Surrogate-model predictions for possibly hypothetical materials (not simulated directly):

We ran ML-r2SCAN+rVV10 on Ca3BH2O5F in P21/m (remark: without LO-TO splitting) and found that its highest Γ-point phonon frequency is 3730 cm^-1.

We ran ML-r2SCAN+rVV10 on Ge56Te27S17 glass (remark: a learned potential made the glass) and found that its density is 4.94 g/cm³.

We ran ML-r2SCAN+rVV10 on Mg4Te3Se in Pmm2, #25 and found that its m_e* is 0.236 m_e.

We ran ML-r2SCAN+rVV10 on two-layer RhNiTe4 (remark: this method failed a lab check) and found that its work of separation is 0.743 J m⁻².

When titanium monoantimonide on a cadmium telluride (001) substrate is calculated with ML-r²SCAN, the specific interfacial energy is 0.52 J m⁻².

We ran ML-r²SCAN on Y2ZrIrRu2 in Cm, #8 and found that its Drude plasma frequency is 3.62 eV.

We ran ML-r2SCAN+rVV10 on amorphous P57Si43 oxide (remark: a learned potential made the glass) and found that its Young's modulus E is 56 GPa.

We ran ML-r2SCAN+rVV10 on MgO–Al2O3–HfO2–TiO2 glass (44.4 mol% MgO, 17 mol% Al2O3, 26.9 mol% HfO2, 11.7 mol% TiO2) (remark: a learned potential made the glass) and found that its Young's modulus E is 137 GPa.